A fitted model's guesses for materials that may not exist:

ML-DFT (r2SCAN) predicts that GaRe₆C₄ [P4̄m2, no. 115] has a shear elastic modulus of 190 GPa. ML-DFT (r2SCAN) gives Pd₄Hf₃Sb₄ [I4̄2m, no. 121] a high-frequency dielectric constant of 16.8. ML-DFT (r2SCAN) gives the (013) surface of Zr3Ru4La4 [Immm] a vacuum work function of 2.83 eV. ML-r²SCAN+U predicts that AlSm₂FeCoO₇ [P6₃mc, no. 186] has a shear elastic modulus of 72 GPa. ML-r²SCANh predicts that ordered Cd₀.₅Mg₀.₅S [Pna2₁, no. 33] has an ε_s of 7.3. ML-hybrid DFT (HSE06) predicts that AuAl32As7P24 [Cmm2] has an estimated electronic band gap of 0.95 eV. ML-GW (G0W0 from HSE06) gives Ag₂RaS₂ [I4₁/amd, no. 141] an estimated electronic band gap of 3.64 eV. ML-r²SCAN with HSE06 band edges predicts that N_In in InN [P4₂/mnm, no. 136] (in the growth limit that most favours this defect) (remark: further charges may be stable) has a defect formation energy at mid-gap of 4.38 eV. ML-r²SCAN+rVV10 gives Ge₃₉Sb₁₀Se₃₁Te₂₀ glass (remark: a learned potential made the glass) an energy of formation ΔE_f of -0.05 eV atom⁻¹. ML-DFT (r2SCAN) gives Pt and Se on each other's sites in PtSe2 [C2/c] (charge: 0) an E_f (close antisite pair) of 2.67 eV. ML-hybrid DFT (HSE06) predicts that Cr₂AlTl₂Te₆ [C2/m, no. 12] has an estimated electronic band gap of 0.00 eV. ML-DFT (r2SCAN) gives the (0001) surface of Zr5V3Ge3SbP [R-3m] a surface energy per unit area of 1.80 J/m^2. ML-HSE06+SOC predicts that AlAs0.75P0.25/Al0.625Ga0.375P on AlAs0.5625P0.4375(001) (remark: this method failed a lab check) has a conduction band step from AlAs₀.₇₅P₀.₂₅ to Al₀.₆₂₅Ga₀.₃₇₅P of -0.09 eV. ML-DD-RSH-CAM gives Oᵢ in TiAg₂O₄ [I4₁/a, no. 88] (remark: further charges may be stable) an ε(+/0) − E_v of 1.02 eV. ML-hybrid DFT (HSE06) gives W₅Cu₂S₁₂ [P2, no. 3] an estimated electronic band gap of 1.24 eV. ML-DFT (r2SCAN) predicts that Ca2MgFe2IrRh [Cmmm] has a formation enthalpy of -0.23 eV atom⁻¹.